Please note that all values here are machine-learned estimates of the indicated method's results, not actual calculations or measurements. Some random noise has been added.

The table lists the ML-HSE06 Eb (neutral pair from neutral constituents, energy cost of separating the pair) for the Sb_C–C_i complex in 4H-SiC as about 1.7 eV.
Checked the ML-r²SCAN work of separation (relaxed separated slabs minus the joined interface, per unit area, with the impurity on its preferred side) for Zr(0001)/TiSi(110) (FeB type) with 1/2 ML of zirconium between film and substrate (remark: not checked against measurements) and got 3.3 J/m².
Modelling a film of Nb(110) on MoO₂(010) (tugarinovite type) with sulfur at a coverage of 0.20 ML at the interface (remark: this method has passed no lab check, and failed one on pairs that react) with ML-r2SCAN+rVV10, one finds that the relaxed adhesion energy (work per area to split the interface, minimized over which surface keeps the impurity) is about 2.4 J/m².
Result for Pt on Ti's site next to Y on Ti's site in rutile TiO2 (P42/mnm), ML-HSE06 level, binding energy E_b for neutral defects (> 0 is attractive): about 0.14 eV.
This section concerns the ruthenium interstitial next to the tantalum interstitial in theta-Al2O3, whose binding energy Eb (neutral defects, positive = bound) in ML-HSE06 is 2.28 eV.
The ML-HSE06 value of the E_bind (energy cost of separating the pair) for neutral defects for a substitutional Li impurity at the Ge site neighboring a substitutional Pd impurity at the Ge site in zinc blende Si0.5Ge0.5 (ordered alloy) is 0.66 eV.
